All results below come from a machine-learned surrogate that estimates what the named method would give; none is a calculation or measurement. Some random noise has been added.

Entry for interstitial Cr added to the vacancy-dopant cluster Bi4V in silicon: ML-HSE06 interstitial detachment energy (cost of moving the added interstitial far from the cluster, all species neutral) = 0.83 eV.
What does ML-HSE06 give for the defect-pair binding energy (all species neutral, positive for attraction) of Ca occupying one Zr site and substitutional S on the O site on neighbouring sites in HfZrO4? 0.8 eV.
In the ML-HSE06 description of a defect pair in SiGe (F-43m) with interstitial Fe next to the Cr_Ge substitutional defect (remark: all defects neutral), the defect-pair binding energy is 1.8 eV.
ML-r2SCAN predicts the segregation energy (final minus initial energy as the dopant leaves the semiconductor interior for the best interface site) for one C atom in an interstitial position at the buried interface of YSe-covered Si(001) (remark: an idealized interface) to be -2.4 eV.
For the O_i defect at the buried interface of HfMo2 (relaxed from COD 1522747)-covered Si(001) (remark: an idealized interface), the ML-r2SCAN interfacial segregation energy (energy at the preferred interface site, taking the semiconductor interior as zero) is about -0.6 eV.
For a single Sr atom replacing Ge in the first coordination shell of a single B atom replacing Si in SiGe (F-43m), the binding energy (energy released when two neutral defects form a neutral pair) at the ML-HSE06 level of theory is 0.87 eV.
Note on the interface between Ir(111) and ZnTiO3(0001) (ilmenite structure) containing 6.8e14 Mn atoms per square centimetre (remark: this method failed a lab check: a work of adhesion's change between two substrates): work of separation (relaxed, with the impurity staying on whichever surface gives the lower energy) with ML-r2SCAN+rVV10 is about 3.14 J/m².
